A fitted model's guesses for possibly hypothetical materials.

Task: estimate the ML model of a dielectric-dependent hybrid with spin–orbit coupling result for a PbZr₀.₂₅Ti₀.₇₅O₃/KNbO₃ heterostructure (substrate: PbZr₀.₂₅Ti₀.₇₅O₃(001)) (remark: this method failed a lab check).
Answer: valence-band edge of the first layer above that of the second layer 0.87 eV